Values estimated by a neural network for known or invented materials.

ML-r²SCAN predicts that La₂Ta₃Al₃Ge₃ (No. 189) has an ε′(633 nm) of 7.6. ML-r²SCAN gives MgHgGe (No. 62) an ε′(633 nm) of 9.7. ML-r²SCAN predicts that ThMg₃Zn₆Cu₂₀ (No. 71) has an ε′(633 nm) of -17.1. ML-r²SCAN+rVV10 predicts that Sr₆CPt₅ (No. 12) has an ε′(633 nm) of 2.6. ML-r²SCAN gives Y₄Ge₃BiRuRh₂Au₂ (No. 156) an ε′(633 nm) of 4.0. ML-r²SCAN predicts that Zr₆TeS (No. 38) has an ε′(633 nm) of 1.0. ML-r²SCAN predicts that Sr₃La₉Ga₂Si₁₆Ag₆ (No. 12) has an ε′(633 nm) of 4.9. ML-r²SCAN predicts that Mg₄PtAg₃ (No. 123) has an ε′(633 nm) of -16.0. ML-r²SCAN gives YSc2In (P4/mmm) an ε′(633 nm) of -6.3. ML-r²SCAN gives In₂Ge₃N₄ (No. 2) an ε′(633 nm) of 6.9. ML-r²SCAN gives Ba₃SrMg₅Pd₆Pt₉ (No. 119) an ε′(633 nm) of -2.1. ML-r²SCAN gives Ag₅S₂F (No. 8) an ε′(633 nm) of 6.8. ML-r²SCAN predicts that La₂CuIn₈ (No. 123) has an ε′(633 nm) of -15.8. ML-r²SCAN predicts that Ba₆PtAg₃ (No. 14) has an ε′(633 nm) of -5.5. ML-r²SCAN predicts that Y5Ni4B5Pd10 (P212121) has an ε′(633 nm) of -1.2. ML-r²SCAN predicts that Bi₄Ga (No. 87) has an ε′(633 nm) of -24.4. ML-r²SCAN gives Ta2VCr3 (R-3m) an ε′(633 nm) of 11.2. ML-r²SCAN gives Pu₈Te (No. 189) an ε′(633 nm) of -4.7. ML-r²SCAN gives YAgIn (No. 150) an ε′(633 nm) of -4.0. ML-r²SCAN gives Zr₆Mg₇Ba₁₆ (No. 225) an ε′(633 nm) of -5.2. ML-r²SCAN+rVV10 gives La₆PdPt₂ (No. 160) an ε′(633 nm) of -9.9. ML-r²SCAN gives LaAg₄ (No. 139) an ε′(633 nm) of -10.3. ML-r²SCAN gives Ti₆AlFe₂TcAg₂Pt₄ (No. 115) an ε′(633 nm) of 5.1. ML-r²SCAN gives BaZn₄Si₄ (No. 86) an ε′(633 nm) of 11.3.